1. CsTeF6 (R-3m): ML-r2SCAN meta-GGA hole mass 13.8 m_e
2. C16H32Cl2Ga2N2O2 (P-1): ML-r²SCAN+rVV10 hole mass 9.7 m_e
3. Ce4In3Ga9N16 (Immm): ML-HSE06 with spin-orbit coupling where it matters, averaged at 300 K, over all directions mean hole mass in HSE06 10.4 mₑ
4. Ta2TcO7 (I-4m2): ML-r2SCAN meta-GGA hole mass 3.16 m_e
5. InAlSi2S6 (P1): ML-r2SCAN meta-GGA hole mass 2.17 m_e
6. Ta5Sb15H12O4 (P2_12_12_1): ML-r²SCAN+rVV10 hole mass 1.12 m_e
7. TlHgI3 (Pnma): ML-r²SCAN+rVV10, averaged at 300 K mean hole mass 1.23 mₑ
8. La2ZnNiS5 (P2_1): ML-r²SCAN+rVV10 hole mass 1.60 m_e
9. Tl2BeF4 (Pnma): ML-r2SCAN meta-GGA hole mass 2.97 m_e
10. C16H12N2NiO8S4 (P-1): ML-r²SCAN+rVV10 hole mass 8.5 m_e
11. K2ReCl6 (Fm-3m): ML-r²SCAN+rVV10 hole mass 2.21 m_e
12. Hf2TiSb4O12 (Cc): ML-r2SCAN meta-GGA hole mass 2.63 m_e
13. Na5NI2 (Immm): ML-r2SCAN meta-GGA hole mass 7.4 m_e
14. Mg5Al2Se7S (Pbcn): ML-r2SCAN meta-GGA hole mass 1.66 m_e
15. RbBaSbS4 (P2_1/m): ML-r²SCAN+rVV10 hole mass 1.15 m_e
16. Sr4BiSbO (I4mm): ML-r²SCAN+rVV10 hole mass 0.41 m_e
17. Gd4Au4O11 (P1): ML-r2SCAN meta-GGA hole mass 4.8 m_e
18. C6H5NO5Te (P-1): ML-r²SCAN+rVV10 hole mass 4.1 m_e
19. Y2OTeF2 (P6_3/m): ML-r2SCAN meta-GGA hole mass 0.89 m_e
20. ZnBe2Te3 (Cmc2_1): ML-r²SCAN+rVV10 hole mass 0.50 m_e
21. B8H16O5Sn (C2/c): ML-r²SCAN+rVV10 hole mass 5.3 m_e
22. Mg3S3Cl4 (Cm): ML-r2SCAN meta-GGA hole mass 2.73 m_e
23. CsCuOsH6 (P-1): ML-r2SCAN meta-GGA hole mass 3.9 m_e
24. CaCo2O2(OH)4 (C2/c): ML-r2SCAN meta-GGA hole mass 5.5 m_e
25. PbSH (Aem2): ML-r²SCAN+rVV10 hole mass 0.38 m_e
26. Si(NH3)2F4 (P21/c): ML-r²SCAN+rVV10 hole mass 9.1 m_e
27. Bi14MoO24 (P1): ML-r2SCAN meta-GGA hole mass 8.1 m_e
28. Na2Ag2HgCl6 (C2/m): ML-r²SCAN+rVV10 hole mass 2.18 m_e
29. Cd2HgP2S3O3 (P-1): ML-r2SCAN meta-GGA hole mass 1.20 m_e
30. KIF4 (I4/mcm): ML-r2SCAN meta-GGA hole mass 25.4 m_e
31. Li3Na3As2O8 (Pbcn): ML-r2SCAN meta-GGA hole mass 9.9 m_e
32. GaPuH2Cl8 (P-1): ML-r²SCAN+rVV10 hole mass 28.6 m_e